Estimates, from a fitted model

# ML-estimated fundamental gap [eV]; ML-estimated Young's modulus [GPa]; ML-estimated characteristic Debye temperature [kelvin]
BaAg2SnO4 2.10, 66, 241
BeGeSbAs 0.91, 100, 346
Mn4P2Cl3 2.05, 57, 271
LiRhF4 3.12, 80, 386
Zn0.17Cd0.83S 2.58, 53, 230
Zn3Bi2Pb2Se4 0.65, 42, 152
C5S3N5Br 3.47, 14, 190
Ca2SnTe4Au 0.81, 41, 170
HfCo0.2Ni0.8O3 3.35, 220, 472
Fe0.99Te0.7Se0.3 (space group P4/nmm, #129) 0.54, 50, 193
K2MnGe2Se6 1.89, 28, 175
SnO0.1S0.9 1.16, 47, 221
In0.94Ga0.06N (space group F-43m, #216) 1.01, 150, 389
NdV4HO12 2.66, 74, 365
Mo0.95S0.05Se2 1.48, 80, 253
Na3Nd4Ga3Te12 1.10, 35, 162